crystal	theory	contact potential [eV]
HfTe2 (0001) (P-3m1) grown on NbB (010) (Cmcm)	ML-r²SCAN+rVV10	0.8
Pm-3m Ti3InN(100) on R-3m PdCoO2(01-12)	ML-r²SCAN+rVV10	-1.4
Pa (101) (I4/mmm) grown on Zn (0001) (P63/mmc)	ML-r²SCAN+rVV10	-0.7
V6C5 (0001) (P3112) grown on Cu (100) (Fm-3m), fit 2	ML-r²SCAN+rVV10	0.9
Cs (100) (Im-3m) grown on Nb3Te (110) (Pm-3n)	ML-r²SCAN+rVV10	-1.6
ZrPtGe (100) (Pnma) grown on LaMg2 (100) (Fd-3m)	ML-r²SCAN+rVV10	0.6
Zn (0001) (P63/mmc) grown on Ti3SiC2 (0001) (P63/mmc)	ML-r²SCAN+rVV10	-0.6
PtSn2 (110) (Fm-3m) grown on Cu (110) (Fm-3m)	ML-r²SCAN+rVV10	-0.1
Tb (10-11) (P63/mmc) grown on Th (100) (Fm-3m)	ML-r²SCAN+rVV10	-0.3
Ti (0001) (P63/mmc) grown on Mo2C (010) (Pbcn), fit 2	ML-r²SCAN+rVV10	0.3
TaSe3 (001) (P21/m) grown on TiSi2 (111) (Fddd)	ML-r²SCAN+rVV10	0.9
MnPt (110) (P4/mmm) grown on MoSi2 (101) (I4/mmm)	ML-r²SCAN+rVV10	-0.6
PtSn (10-11) (P63/mmc) grown on ZrIr3 (100) (Pm-3m)	ML-r²SCAN+rVV10	-0.2
TiC (100) (Fm-3m) grown on TaN (10-11) (P-6m2)	ML-r²SCAN+rVV10	0.4
Ir2P (100) (Fm-3m) grown on Ta (110) (Im-3m)	ML-r²SCAN+rVV10	0.2
Mo3Al2C (100) (P4132) grown on PtSn (10-10) (P63/mmc)	ML-r²SCAN+rVV10	-0.3
Cmcm YSi(010) on I41/amd Mo2N(101)	ML-r²SCAN+rVV10	-1.4
Im-3m Na(111) on Pm-3n Nb3Au(111)	ML-r²SCAN+rVV10	-1.5
LaRh2 (111) (Fd-3m) grown on Nb2B3 (010) (Cmcm)	ML-r²SCAN+rVV10	-1.2
V3Si (111) (Pm-3n) grown on Pt3Ge (101) (I4/mcm)	ML-r²SCAN+rVV10	-1.5
Pt (111) (Fm-3m) grown on Bi (0001) (R-3m)	ML-r²SCAN+rVV10	1.7
Mg (10-11) (P63/mmc) grown on Mo2C (111) (Pbcn), fit 2	ML-r²SCAN+rVV10	-0.3
CrO2 (110) (P42/mnm) grown on MgAu (110) (Pm-3m)	ML-r²SCAN+rVV10	2.0
Mo3Te4 (10-11) (R-3) grown on MnAl (001) (P4/mmm)	ML-r²SCAN+rVV10	1.1
P42/mnm RuO2(110) on Pm-3m NiAl(111), fit 3	ML-r²SCAN+rVV10	1.2
Nb (111) (Im-3m) grown on CuAl (11-2) (C2/m)	ML-r²SCAN+rVV10	-0.6
Cmcm YGe(010) on P63/mmc Nb4AlC3(0001)	ML-r²SCAN+rVV10	-1.8
Pnma Ru4Si3(001) on Fm-3m TiN(100)	ML-r²SCAN+rVV10	1.9
Na (111) (Im-3m) grown on PdCoO2 (0001) (R-3m)	ML-r²SCAN+rVV10	-2.8
P42/mnm MoO2(101) on I4/mcm CuAl2(110), fit 2	ML-r²SCAN+rVV10	-0.8
Fe (110) (Im-3m) grown on YMg (100) (Pm-3m)	ML-r²SCAN+rVV10	1.9
Pmn21 TaIrTe4(001) on Fm-3m TiN(100)	ML-r²SCAN+rVV10	1.8